Surrogate-model predictions for materials that may not exist.

compound  theory  remark  separation work [J/m2]
Immm LiC(101) on Fm-3m Mg2Sn(110)  ML-r2SCAN+rVV10  this method failed a lab check  0.53
cubic Rb2PbCl6(100) on top of t-ZrO2(001)  ML-r2SCAN+rVV10  this method failed a lab check  0.29
Pnma CaSnO3(010) on P42/mnm SnO2(110), fit 3  ML-r2SCAN+rVV10  this method failed a lab check  1.78
orthorhombic CuSe2(101) on top of cubic Cu3NbS4(110)  ML-r2SCAN+rVV10  this method failed a lab check  0.65
bct In(001) on top of cubic RuAl(110)  ML-r2SCAN+rVV10  this method failed a lab check  2.56
Pc Ag2ZnSiO4(010) on F-43m AlSb(110)  ML-r2SCAN+rVV10  this method failed a lab check  1.55
zinc-blende BN(100) on top of monoclinic In2Ge2O7(110)  ML-r2SCAN+rVV10  this method failed a lab check  2.52
cubic Si(111) on top of rhombohedral KTbS2(10-11)  ML-r2SCAN+rVV10  this method failed a lab check  1.10
Fm-3m LaN(100) on Fm-3m Pt(110)  ML-r2SCAN+rVV10  this method failed a lab check  2.97
tetragonal Si3Ge(112) [diamond structure (110)] on top of bixbyite Dy2O3(110), lattice match 2  ML-r2SCAN+rVV10  this method failed a lab check  1.91
InSe(0001) (P6_3/mmc) on top of orthorhombic Nb2B3(010)  ML-r2SCAN+rVV10  this method failed a lab check  2.06
hexagonal Ti2GaC(0001) on top of monoclinic MgV2O6(001)  ML-r2SCAN+rVV10  this method failed a lab check  3.75
Fm-3m BaF2(110) on Fm-3m LiI(100)  ML-r2SCAN+rVV10  this method failed a lab check  0.47
Fm-3m Pt(111) on R-3m KErS2(0001)  ML-r2SCAN+rVV10  this method failed a lab check  0.57
orthorhombic Cu3Sn(001) on top of cubic SrO(100)  ML-r2SCAN+rVV10  this method failed a lab check  0.78
anti-ThCr2Si2-type La2BiO2(101) on top of cubic NaCl(100)  ML-r2SCAN+rVV10  this method failed a lab check  0.50
cubic YPd3(111) on top of orthorhombic SrCO3(001)  ML-r2SCAN+rVV10  this method failed a lab check  0.85
cubic Ca3BiN(110) on top of tetragonal MgF2(100)  ML-r2SCAN+rVV10  this method failed a lab check  0.54
orthorhombic perovskite BaTiO3(100) on top of tetragonal HgI2(001)  ML-r2SCAN+rVV10  this method failed a lab check  0.31
cubic AgCl(100) on top of rhombohedral YOF(0001)  ML-r2SCAN+rVV10  this method failed a lab check  0.43
P-43n Ag3PO4(110) on F-43m GaAs(110)  ML-r2SCAN+rVV10  this method failed a lab check  1.11
Pnma Ca2Ge(100) on Fdd2 PdF4(100)  ML-r2SCAN+rVV10  this method failed a lab check  5.28
rhombohedral SrSn2As2(0001) on top of cubic LaMg(100)  ML-r2SCAN+rVV10  this method failed a lab check  1.70
tetragonal Sn(100) on top of B1 CdO(100)  ML-r2SCAN+rVV10  this method failed a lab check  0.88
δ-TaNi3(001) on top of hexagonal ZnS(10-10) [4H polytype]  ML-r2SCAN+rVV10  this method failed a lab check  1.86
rhombohedral Ga7Te10(01-12) on top of α-Ge3N4(10-10)  ML-r2SCAN+rVV10  this method failed a lab check  1.37
cubic ScAl3(100) on top of monoclinic YNbO4(010)  ML-r2SCAN+rVV10  this method failed a lab check  1.21
tetragonal Cs2HgO2(001) on top of Co3TaSe4(110) (P-43m)  ML-r2SCAN+rVV10  this method failed a lab check  0.36
Pc Ag2ZnSiS4(010) on P63/mmc MoTe2(0001)  ML-r2SCAN+rVV10  this method failed a lab check  0.27
tetragonal AgAlS2(103) on top of rhombohedral La4Ti3O12(10-14)  ML-r2SCAN+rVV10  this method failed a lab check  1.52
hexagonal Ta2GaC(0001) on top of orthorhombic Bi2S3(100)  ML-r2SCAN+rVV10  this method failed a lab check  3.12
cubic Ir(111) on top of hexagonal ScTe(10-10)  ML-r2SCAN+rVV10  this method failed a lab check  2.27